These calculated values have been blurred a little, so none is exact.

If you need the binding energy E_b (neutral defects, isolated defects minus complex) for H_i-O_i in quartz (SiO2) (#154), approximate HSE06 gives 3.37 eV.
[approximate HSE06] The binding energy E_b (neutral defects, isolated defects minus complex) for C on Si's site next to P on Si's site in 4H-SiC (P63mc) is about 0.02 eV.
With approximate HSE06, the binding energy E_b (neutral defects, isolated defects minus complex) for Zr_Si-K_i in quartz (SiO2) (#154) is 1.11 eV.
Going by approximate HSE06, the binding energy E_b (neutral defects, isolated defects minus complex) for Cl_Te-Ga_Cd in zinc blende CdTe (#216) should be about 0.42 eV.
Our approximate HSE06 estimate of the binding energy E_b (neutral defects, isolated defects minus complex) for P on S's site next to Se on S's site in 2H-MoS2 (P63/mmc) (remark: P_S–Se_S(-1) has its parts in two layers) is about -0.01 eV.
Estimated binding energy E_b (neutral defects, isolated defects minus complex) for Li_Ga-Sc_Ga in wurtzite GaN (approximate HSE06): 0.45 eV.
Method: approximate HSE06; property: binding energy E_b (neutral defects, isolated defects minus complex); structure: Nb_Zr-V_Zr in m-ZrO2 (remark: the host may rearrange around Nb_Zr–v_Zr(0); the host may rearrange around v_Zr(0); v_Zr can rearrange into a lower defect); value: about 2.86 eV.
If you need the binding energy E_b (neutral defects, isolated defects minus complex) for Al_Ga-V_N in wurtzite GaN, approximate HSE06 gives about -0.4 eV.
Next is In_Si-H_i in diamond cubic Si (#227), where approximate HSE06 puts the binding energy E_b (neutral defects, isolated defects minus complex) at about 2.3 eV.
This section concerns Al_B-O_N in h-BN (#194), whose binding energy E_b (neutral defects, isolated defects minus complex) in approximate HSE06 is 2.2 eV.
Applied to Be_Ga-V_In in CuAu-type GaInAs2 (modeled as an ordered alloy) (remark: Be_Ga–v_In(0) can rearrange into a lower defect; the host may rearrange around Be_Ga–v_In(0); Be_Ga–v_In can rearrange into a lower defect; v_In can rearrange into a lower defect), approximate HSE06 gives the binding energy E_b (neutral defects, isolated defects minus complex) as about 1.24 eV.
Approximate HSE06 | F_O-Mg_Ti in anatase TiO2 | binding energy E_b (neutral defects, isolated defects minus complex) | about 3.1 eV
For the binding energy E_b (neutral defects, isolated defects minus complex) for Be_Ga-F_O in beta-Ga2O3 (#12), the approximate HSE06 value is 4.21 eV.
With exchange and correlation described by approximate HSE06, the binding energy E_b (neutral defects, isolated defects minus complex) for O_N-H_i in β-Si3N4 (remark: the host may rearrange around O_N–H_i(0); the host may rearrange around O_N(0)) is about 4.2 eV.
Approximate HSE06 puts the binding energy E_b (neutral defects, isolated defects minus complex) for Zr_Al-N_i in wurtzite AlN at 3.81 eV.
This section concerns Cu_Zn-In_Zn in zincite (ZnO), whose binding energy E_b (neutral defects, isolated defects minus complex) in approximate HSE06 is 0.65 eV.
As for Mg_Ga-S_As in ZB GaAs, the binding energy E_b (neutral defects, isolated defects minus complex) with approximate HSE06 comes out at about 1.77 eV.
